formula  space group  functional  formation energy [eV/atom]
orthorhombic NiRbSe3U  Cmcm  ML-r²SCAN+rVV10  -1.28
hexagonal Be2H6Th  P6/mmm  ML-r2SCAN  -0.26
NiMnO2  R-3m  ML-r²SCAN+U  -1.59
EuAuSn  Imm2  ML-r2SCAN  -0.85
monoclinic AuNiO4Rb2  Cm  ML-r²SCAN+U  -1.05
tetragonal Br4KNd  P4/nmm  ML-r²SCAN+rVV10  -2.13
hexagonal ordered Cs0.5Rb0.5Sr4Cu6Ni6Te8  P-6m2  ML-r²SCAN+rVV10  -0.64
orthorhombic CaO9Ta2Y2  Cmc21  ML-HSE06  -3.35